Estimates from a network trained on simulations for real and hypothetical materials (not calculations):

formula & functional & valence offset (film less substrate) [eV] \\
\hline
P-3m1 MgI2(0001) on 6H SiC(0001)B & ML-r2SCAN+rVV10 with HSE06 band edges & -1.79 \\